Estimated by a model fitted to DFT

zinc-blende GaAs, chlorine on the arsenic site next to tin on the gallium site by ML-predicted HSE06 → binding energy (positive if they attract) (between neutral defects) 0.64 eV
low quartz (SiO2), fluorine replacing an oxygen atom next to a Na_i interstitial by ML-HSE06 → binding energy with the Fermi level at mid-gap -0.87 eV
polar orthorhombic HfO2 [Pca21], cadmium on the hafnium site paired with strontium substituting for hafnium by estimated HSE06 → binding energy (positive if they attract) (between neutral defects) 0.97 eV
HfZrO4 [Pc], Be_Zr-Ge_Hf pair, an ordered alloy by ML-predicted HSE06 (remark: shallow levels aren't counted) → (0/-2) level measured from the valence band maximum 1.44 eV
garnet Y3Al5O12, B interstitial with charge +1 by ML-estimated HSE06 → energy barrier for diffusion (excluding formation) 1.21 eV
diamond-cubic Ge [Fd-3m], N_Ge-F_i complex by estimated HSE06 → binding energy of the pair in charge state 0 1.13 eV
molybdenite (MoS2) [P63/mmc], Se_S-K_i complex by estimated HSE06 → binding energy associated with Se_S(0) + K_i(+1) → Se_S–K_i(+1) -0.04 eV
YOF [R-3m], La in interstitial configuration in charge state +3, rhombohedral by ML-estimated r2SCAN → migration energy 2.53 eV
LiTaO3 [R3c], +5 state of diffusing Nb interstitials, rhombohedral by ML-estimated HSE06 → diffusion barrier 3.96 eV
InP [F-43m], +2 state of Mo on interstitial sites, zinc-blende by ML-r2SCAN → migration barrier 1.23 eV
cuprite Cu2O, C on O's site next to Y on Cu's site by surrogate HSE06 → binding energy (positive if they attract) (Fermi level at mid-gap) 1.74 eV
zinc-blende SiGe, Pt on Si's site next to Sb on Si's site, an ordered alloy by ML-estimated HSE06 (remark: shallow levels aren't counted) → 0/-1 ionization level above the VBM 0.82 eV
zinc-blende GaSb, O_i-Sb_i pair by ML-predicted HSE06 → binding energy for E_F pinned at the valence band's top 0.4 eV
InGaAs2 [P-4m2], migration of interstitial Au, ordered zinc-blende, charge -1 by ML-predicted r2SCAN → hopping barrier for long-range diffusion 0.54 eV
cubic Y2O3 [Ia-3], S on O's site next to Zn on Y's site by ML-estimated HSE06 → Fermi-level-dependent binding energy at the conduction band's bottom 1.04 eV
crystalline InGaZnO4, with Ga and Zn ordered in rows, B on Ga's site next to Be on Zn's site by estimated HSE06 → binding energy with the Fermi level at the conduction band's bottom 0 eV
cubic Sc2O3 [Ia-3], interstitial Fe atom in the first coordination shell of the Si-on-O substitution by surrogate HSE06 → stabilization energy of the pair in Si_O(0) + Fe_i(+1) → Si_O–Fe_i(+1) 1.31 eV
periclase (MgO), S on the O site next to a H atom at an interstitial site by ML-estimated HSE06 (remark: shallow levels aren't counted) → +3/+1 level relative to the VBM 0.09 eV
zinc-blende ZnSe, La_Zn–V_Zn pair in charge state -1 by surrogate HSE06 → migration enthalpy 1.83 eV
tetragonal rutile SnO2, one P atom in place of a host O atom as a nearest neighbour of one Zn atom in place of a host Sn atom by surrogate HSE06 (remark: shallow levels aren't counted) → E(-1/-2) − E_VBM 2.83 eV
HfSiO4 [I41/amd], B on Si's site next to interstitial C by estimated HSE06 (remark: shallow levels aren't counted) → energy of the +3/+1 transition above the valence band top 3.14 eV
rhombohedral LaAlO3 [R-3c], Fe atom occupying a La site beside substitutional Fe on the La sublattice by ML-predicted HSE06 → pair binding energy (Fe_La(+1) + Fe_La(+2) → Fe_La–Fe_La(+3)) 0.1 eV
Ga2O3 [C2/m], I_O + V_O complex in the +3 charge state, β-phase by surrogate HSE06 → migration enthalpy 2.47 eV
rutile GeO2, F_O substitutional defect with the Cl_O substitutional defect as its nearest neighbour by ML-predicted HSE06 (remark: shallow levels aren't counted) → transition level for +2/0 relative to the VBM 3.65 eV
antiferrodistortive SrTiO3, interstitial C beside Ca on the Sr site by estimated HSE06 (remark: shallow levels aren't counted) → transition level above valence band (0/-1) 3.07 eV
fluorite CaF2, vacancy-assisted Si on Ca sites (with V_Ca) [0] by surrogate r2SCAN → diffusion barrier 2.02 eV
beta-Si3N4 [P63/m], single K interstitial with K substituting for Si as its nearest neighbour by ML-predicted HSE06 (remark: shallow levels aren't counted) → transition level above valence band (+1/0) 0.67 eV
wurtzite GaN, F_N-Mn_i complex by estimated HSE06 → binding energy with the Fermi level at the conduction band's bottom 1 eV
zinc-blende ZnS, Mn_Zn-Si_Zn pair by estimated HSE06 → fixed-charge binding energy (q = +2) 0.2 eV
Si2N2O, C_int with charge -2, orthorhombic by ML-predicted HSE06 → activation energy for migration 2 eV
wurtzite AlN, La_Al-Ta_Al complex by estimated HSE06 → binding energy of the pair in charge state 0 0.41 eV
silicon, complex of an extra Co atom between lattice sites and one Pd atom in place of a host Si atom at nearest-neighbour separation by ML-HSE06 → neutral complex dissociation energy 1.2 eV